ML-DFT-r2SCAN predicts that Zn6Sn5TaO17N (space group Pmmm, orthorhombic) (remark: without LO-TO splitting) has a highest phonon wavenumber at q = 0 (without LO–TO splitting) of 801 cm^-1.
ML-DFT-r2SCAN predicts that CsKTiO3 (space group Cmcm, orthorhombic) (remark: without LO-TO splitting) has a highest phonon wavenumber at q = 0 (without LO–TO splitting) of 784 cm^-1.
ML-DFT-r2SCAN gives La2TiNbO3N3 (space group R3, rhombohedral) (remark: without LO-TO splitting) a highest phonon wavenumber at q = 0 (without LO–TO splitting) of 852 cm^-1.
ML-r2SCAN+rVV10 predicts that spinel CuAl5S8 (remark: without LO-TO splitting) has a highest phonon wavenumber at q = 0 (without LO–TO splitting) of 473 cm^-1.
ML-r2SCAN+U gives Sr2AlO3Cl (space group P21/m) (remark: without LO-TO splitting) a highest phonon wavenumber at q = 0 (without LO–TO splitting) of 798 cm^-1.
ML-DFT-r2SCAN predicts that LaGeSbO6 (space group P312, trigonal) (remark: without LO-TO splitting) has a highest phonon wavenumber at q = 0 (without LO–TO splitting) of 702 cm^-1.
ML-r2SCAN+U predicts that FeNb2O6 (iron(II) niobate) (space group C2/m, monoclinic) (remark: without LO-TO splitting) has a highest phonon wavenumber at q = 0 (without LO–TO splitting) of 852 cm^-1.
ML-DFT-r2SCAN gives OPt3 (space group Pmmn) (remark: without LO-TO splitting) a highest phonon wavenumber at q = 0 (without LO–TO splitting) of 457 cm^-1.
ML-r2SCAN+rVV10 gives ordered Rb0.5Na0.5HgAs (space group R-3m, rhombohedral) (remark: without LO-TO splitting) a highest phonon wavenumber at q = 0 (without LO–TO splitting) of 195 cm^-1.
ML-r2SCAN+rVV10 predicts that Gd(OH)2Cl (space group P2_1/m, monoclinic) (remark: without LO-TO splitting) has a highest phonon wavenumber at q = 0 (without LO–TO splitting) of 3775 cm^-1.
ML-r2SCAN+rVV10 gives CaSiS3 (space group P2_1/c, monoclinic) (remark: without LO-TO splitting) a highest phonon wavenumber at q = 0 (without LO–TO splitting) of 607 cm^-1.
ML-DFT-r2SCAN predicts that NaCsO (space group I4/mmm, tetragonal) (remark: without LO-TO splitting) has a highest phonon wavenumber at q = 0 (without LO–TO splitting) of 327 cm^-1.